Estimated by a model fitted to DFT

film of P6$_{3}$/mmc ZrNi$_{3}$ (10-10) on Pm-3m TbZn (100)
functional: estimated r2SCAN+rVV10
ideal work of separation (W$_{sep}$): 3.63 J/m^2

film of Pm-3m LuPd (100) on Fd-3m LaRh$_{2}$ (100)
functional: estimated r2SCAN+rVV10
ideal work of separation (W$_{sep}$): 3.42 J/m^2

film of P6$_{3}$/mmc La (0001) on Fm-3m Rh (111)
functional: estimated r2SCAN+rVV10
ideal work of separation (W$_{sep}$): 4.32 J/m^2

film of Pbam Ru$_{5}$Si$_{3}$ (010) on Imma BaAg$_{2}$ (011)
functional: estimated r2SCAN+rVV10
ideal work of separation (W$_{sep}$): 2.12 J/m^2

P63/mmc Ta3AlC2(0001) on Pnma BeAl2O4(100)
functional: estimated r2SCAN+rVV10
remark: this method failed a lab check: work of separation
ideal work of separation (W$_{sep}$): 2.37 J/m^2

film of Pm-3m ScAl$_{3}$ (110) on Fm-3m CaSe (100)
functional: estimated r2SCAN+rVV10
remark: this method failed a lab check: work of separation
ideal work of separation (W$_{sep}$): 0.62 J/m^2

film of F-43m NiMnSb (100) on Fm-3m Pt (111)
functional: estimated r2SCAN+rVV10
ideal work of separation (W$_{sep}$): 3.8 J/m^2

film of Pm-3m Ni$_{3}$Ge (100) on P-6m2 WC (10-10)
functional: estimated r2SCAN+rVV10
ideal work of separation (W$_{sep}$): 5.25 J/m^2

film of P6$_{3}$/mmc WB$_{2}$ (0001) on R-3m Ba$_{3}$As$_{2}$O$_{8}$ (0001)
functional: estimated r2SCAN+rVV10
remark: this method failed a lab check: work of separation
ideal work of separation (W$_{sep}$): 0.5 J/m^2

film of F-43m AlAs (100) on I-4 Cu$_{2}$ZnSnSe$_{4}$ (100)
functional: estimated r2SCAN+rVV10
ideal work of separation (W$_{sep}$): 2.23 J/m^2

film of In (101) on AlF$_{3}$ (01−12)
functional: estimated r2SCAN+rVV10
remark: this method failed a lab check: a work of adhesion's change between two substrates
separation work: 0.26 J/m^2

film of P6$_{3}$/mmc Sr (10-11) on Im-3m Li (111)
functional: estimated r2SCAN+rVV10
ideal work of separation (W$_{sep}$): 0.8 J/m^2

I4/mcm Cr5B3(112) on Cmcm CaAg(010)
functional: estimated r2SCAN+rVV10
ideal work of separation (W$_{sep}$): 2.37 J/m^2

film of Fm-3m Au (100) on Fm-3m CaO (100)
functional: estimated r2SCAN+rVV10
remark: this method failed a lab check: work of separation
ideal work of separation (W$_{sep}$): 0.9 J/m^2

Pm-3m MgAg(110) on Pnnm CaBr2(010)
functional: estimated r2SCAN+rVV10
remark: this method failed a lab check: work of separation
ideal work of separation (W$_{sep}$): 0.3 J/m^2

I41md NbP(001) on Fm-3m TaC(100)
functional: estimated r2SCAN+rVV10
ideal work of separation (W$_{sep}$): 3.06 J/m^2

film of P-43m Cu$_{3}$TaS$_{4}$ (110) on F-43m TmNiSb (110)
functional: estimated r2SCAN+rVV10
ideal work of separation (W$_{sep}$): 1.43 J/m^2

film of Fm-3m LaP (100) on F-43m CdS (100)
functional: estimated r2SCAN+rVV10
ideal work of separation (W$_{sep}$): 1.16 J/m^2

P42/mnm IrO2(100) on Pm-3m MgPd(111)
functional: estimated r2SCAN+rVV10
ideal work of separation (W$_{sep}$): 2.61 J/m^2

film of Cmcm YGe$_{3}$ (010) on Pm-3m YAg (100)
functional: estimated r2SCAN+rVV10
ideal work of separation (W$_{sep}$): 2.92 J/m^2

P4/mbm YB4(001) on Fm-3m HfN(100)
functional: estimated r2SCAN+rVV10
ideal work of separation (W$_{sep}$): 3.02 J/m^2

film of Be (0001) on YSi (010)
functional: estimated r2SCAN+rVV10
remark: this method has passed no lab check, and failed one on pairs that react
separation work: 2.22 J/m^2

film of I4$_{1}$/amd YSi$_{2}$ (101) on Pnnm CuSe$_{2}$ (010)
functional: estimated r2SCAN+rVV10
ideal work of separation (W$_{sep}$): 2.15 J/m^2

film of P-62m TaN (10-10) on I4/m Ba$_{2}$CaWO$_{6}$ (101)
functional: estimated r2SCAN+rVV10
remark: this method failed a lab check: work of separation
ideal work of separation (W$_{sep}$): 2.82 J/m^2